Properties predicted by machine learning for real and hypothetical materials (not calculations):

VAl28 [I-43m, no. 217]
functional: ML-r2SCAN
R(633 nm): 84 %

Li4Ni3Ge3Sb2O16 [Cm, no. 8]
functional: ML-r2SCAN+U
magnetic energy difference ΔE = E_other − EFM (lowest-energy other order): -5 meV per magnetic atom

GdHfBi [I4/mmm, no. 139]
functional: ML-r2SCAN
remark: probably metallic, and in good metals electrons carry most of the heat
lower limit of lattice thermal conductivity: 0.44 W/(m·K)

Co2NiAl [F-43m, no. 216]
functional: ML-r2SCAN
universal anisotropy: 3

Zr3NbAl8 [R3m]
functional: ML-r2SCAN
L*: 79

Ca2Nb4Ga3 [P-31m, no. 162]
functional: ML-r2SCAN
interband ε2 at 3 eV: 16

Hf3Pd4Sn4 [I-4, no. 82]
functional: ML-r2SCAN
hydrostatic pressure coefficient of the energy gap: 7 meV/GPa

La3Rh3Au8 [P4/nmm, no. 129]
functional: ML-r2SCAN
L*: 78

PdFeW2 [Immm]
functional: ML-r2SCAN
abs. cross section per particle volume (small sphere in water, 700–1350 nm): 3.6 μm²/μm³

Ba2MnSb2 [Cmc2_1, no. 36]
functional: ML-r2SCAN+rVV10
electron effective mass along c: 0.7 m0

C14H8Mg2N2O10 [P2_1/c, no. 14]
functional: ML-r2SCAN+rVV10
second-order elastic constant C33: 63 GPa

BaSc2Sb2 [P2_1/m, no. 11]
functional: ML-r2SCAN+rVV10
maximum plasma frequency: 1.8 eV